Source of all values: a machine-learned model estimating the named method's output, not calculations or measurements. Some random noise has been added.

For one Au atom in place of a host La atom paired with one Te atom in place of a host O atom at nearest-neighbour distance in hexagonal La2O3, the association energy (energy released on pairing, with all species neutral) expected from ML-HSE06 is 2.1 eV.
For the pair binding energy (neutral charge states, negative if unbound) for one Hf atom in an interstitial position as a nearest neighbour of an extra Mo atom between lattice sites in rutile TiO2, the ML-HSE06 value is about -0.7 eV.
ML-HSE06 | the nearest-neighbour configuration of one Sc atom in an interstitial position and S at an interstitial site in rutile GeO2 | binding energy (energy released when two neutral defects form a neutral pair) | 2.6 eV
If ML-HSE06 is used for the nearest-neighbour pair of P occupying one O site and B at an interstitial site in quartz-type GeO2, the resulting neutral-state binding energy is about 3.8 eV.
For a defect pair in bixbyite Y2O3 with one Al atom in place of a host Y atom next to one Te atom in place of a host O atom (remark: all defects neutral), the pair binding energy at the ML-HSE06 level of theory is 2.1 eV.
The neutral complex binding energy for S at an interstitial site with a single Te atom replacing F as its nearest neighbour in CaF2 (Fm-3m), according to ML-HSE06, is 2.5 eV.
With the ML-HSE06 functional, the defect-defect binding energy for a pair of adjacent defects in La2O3 (P-3m1) comprising substitutional Si on the La site and the Cl_O substitutional defect (remark: all defects neutral) works out to 0.2 eV.
ML-HSE06 defect-defect binding energy for Se occupying one O site paired with the C-on-O substitution at nearest-neighbour distance in ZnO (P63mc) (remark: all defects neutral): about 0.2 eV.
Evaluating the association energy (energy released on pairing, with all species neutral) for a defect pair in diamond with one In atom in place of a host C atom next to the Zr-on-C substitution with ML-HSE06 gives 0.6 eV.
For one Ge atom in place of a host Ce atom immediately neighbouring Si occupying one O site in CeO2, we find the ML-HSE06 binding energy (separated minus paired, all defects neutral) to be 5.60 eV.
